amorphous SiO2/HfO2 with an oxide layer of 75% Dy and 25% Pa | ML-r²SCAN (remark: a learned potential made the glass; this method failed a lab check; the HfO2 is largely crystalline) | threshold shift -0.255 V
amorphous SiO$_2$/HfO$_2$ stack with an oxide layer whose cations are 50% calcium and 50% phosphorus | ML-r²SCAN (remark: a learned potential made the glass; this method failed a lab check; the HfO2 is largely crystalline) | threshold shift -0.561 V